Machine-learning estimates, not calculations

[estimated r2SCAN+rVV10] hexagonal AlTi4N3(0001) with a hexagonal C(0001) overlayer: work per unit area to separate the interface into two free surfaces = 2.14 J m-2
[estimated r2SCAN+rVV10] orthorhombic Ni3B(001) with a cubic Nb(110) overlayer: work per unit area to separate the interface into two free surfaces = 4.67 J m-2
[estimated r2SCAN+rVV10] rhombohedral Sb2Te2Se(0001) with a cubic CsF(100) overlayer: work per unit area to separate the interface into two free surfaces = 0.18 J m-2
[estimated r2SCAN+rVV10] hexagonal CdSe(0001)A with a hexagonal NbGe2(0001) overlayer (remark: this method failed a lab check: work of separation): work per unit area to separate the interface into two free surfaces = 1.12 J m-2